Approximate values: calculated results with some random noise added.

Evaluating the migration barrier along [0 1 0] for Ga migration by the interstitial mechanism in Al2O3 (C2/m, θ-phase, charge +3) with approximate HSE06 hybrid DFT gives 0.6 eV.
As for platinum hopping between interstitial positions in bixbyite Y2O3 (q=+2), the E_mig for 3D diffusion with approximate r2SCAN meta-GGA comes out at about 1.1 eV.
The migration barrier along [1 0 1] obtained with approximate HSE06 hybrid DFT for As migration by the interstitial mechanism in HfO2 (P21/c, monoclinic, charge +3) is about 3.35 eV.
Approximate HSE06 hybrid DFT E_mig for 3D diffusion for hydrogen hopping between interstitial positions in ZnO (q=+1): 0.9 eV.
With the approximate HSE06 hybrid DFT functional, the E_mig within the (0 0 1) plane for manganese hopping between interstitial positions in AlN (q=+1) (remark: The lowest form's or the saddle's largest moves, in the smaller cell and then in HSE06, add up to over 0.8 Å, so HSE06's value is less sure; At the highest saddle the closed shell isn't the lowest electronic state; If the spin changes on the way, to 4 unpaired electrons, the barrier in r2SCAN could be as low as 0.92 eV; If the spin changes on the way, to 4 unpaired electrons, the barrier in HSE06 could be as low as 0.72 eV; If the spin changes on the way, to 2 unpaired electrons, the barrier in r2SCAN in the smaller cell could be as low as 1.69 eV) works out to about 3.09 eV.
Q: What is the approximate r2SCAN meta-GGA E_mig for 3D diffusion for argon hopping between interstitial positions in anatase TiO2 (q=0)? A: 0.59 eV.
For germanium hopping between interstitial positions in orthorhombic YF3 (q=0), the migration barrier along [0 1 0] expected from approximate r2SCAN meta-GGA is about 0.70 eV.
